Surrogate-model predictions

crystal; method; remark; result
Fm-3m TiC(100) on F-43m HoNiSb(110); ML-r2SCAN+rVV10; this method failed a lab check: work of separation; work of interfacial separation 1.93 J m⁻²
titanium monoboride (001) [Pnma]/holmium monosulfide (100) [Fm-3m] stack; ML-r2SCAN+rVV10; -; work of interfacial separation 2.09 J m⁻²
Pnnm CuSe2(101) on P6/mmm NbAu2(11-20); ML-r2SCAN+rVV10; -; work of interfacial separation 2.1 J m⁻²
P4/nmm Ta2Se(001) on Fd-3m MgSc2S4(100); ML-r2SCAN+rVV10; this method failed a lab check: work of separation; work of interfacial separation 0.35 J m⁻²
holmium monosulfide (100) [Fm-3m]/GST124(0001) [R-3m] stack; ML-r2SCAN+rVV10; this method failed a lab check: work of separation; work of interfacial separation 0.73 J m⁻²
molybdenum monoboride (001) [I4_1/amd]/barium orthoplumbate (001) [I4/mmm] stack; ML-r2SCAN+rVV10; this method failed a lab check: work of separation; work of interfacial separation 2.01 J m⁻²
P63/mmc V2AlC(0001) on R-3m RbTbSe2(0001); ML-r2SCAN+rVV10; this method failed a lab check: work of separation; work of interfacial separation 0.55 J m⁻²
Fm-3m Al(110) on P63/mmc Nb2GaC(10-10); ML-r2SCAN+rVV10; -; work of interfacial separation 2.12 J m⁻²
iridium oxide (110) [P4_2/mnm]/LaCd(100) [Pm-3m] stack; ML-r2SCAN+rVV10; -; work of interfacial separation 4.93 J m⁻²
TaNi3(010) [Pmmn]/hafnium(10-11) [P6_3/mmc] stack; ML-r2SCAN+rVV10; -; work of interfacial separation 5.36 J m⁻²
R-3m B13C2(01-12) on R-3m CaCN2(01-12); ML-r2SCAN+rVV10; this method failed a lab check: work of separation; work of interfacial separation 1.57 J m⁻²
NdHg(111) [Pm-3m]/iridium oxide (101) [P4_2/mnm] stack; ML-r2SCAN+rVV10; -; work of interfacial separation 4.01 J m⁻²
ditantalum silicide (211) [I4/mcm]/neodymium oxide (0001) [P-3m1] stack; ML-r2SCAN+rVV10; this method failed a lab check: work of separation; work of interfacial separation 1.81 J m⁻²
silver(001)/Sr-terminated strontium zirconate (101) (orthorhombic perovskite structure) interface; ML-r2SCAN+rVV10; this method failed a lab check: a work of adhesion's change between two substrates; work of separation (WoS) 0.74 J m⁻²
Ta2Ni(110) [I4/mcm]/Pd3Sn(111) [Pm-3m] stack; ML-r2SCAN+rVV10; -; work of interfacial separation 4.26 J m⁻²
Zr5Si3(10-10) [P6_3/mcm]/BaAu2P4(001) [Fddd] stack; ML-r2SCAN+rVV10; this method failed a lab check: work of separation; work of interfacial separation 3.07 J m⁻²